LaNi3 on AlN(10-10) by ML-DFT-r2SCAN => interfacial energy σ 1.34 J/m²
cubic Be₅Zn₃CdSe₄S₅ [P4̄3m] by ML-G0W0 with spin-orbit coupling => predicted band-gap energy 4.11 eV
rhombohedral Ta₂V₂N₃ [R3m] by ML-PBEsol+SOC => room-temperature resistivity 33.2 μΩ cm
rhombohedral CdZnTe₂ [R3m], neutral vacant Cd site, Cd-rich conditions by ML-r2SCAN+rVV10 => formation enthalpy 2.42 eV
triclinic Cr₂HfO₅ [P1̄] by ML-r2SCAN+U => bulk modulus B 198 GPa
GdCl4 [C2/c] by ML-r2SCAN+rVV10 => conduction-band effective mass 18.5 m0
triclinic Li₃LaP₂O₈ [P1̄] by an ML model of an optimally tuned hybrid => predicted band-gap energy 9.22 eV
Ca₄Al₆O₁₃(100)/Ba₄As₂O(001) heterostructure by ML-r2SCAN+rVV10 with HSE06 band edges => VBO (Ca₄Al₆O₁₃ relative to Ba₄As₂O) -4.09 eV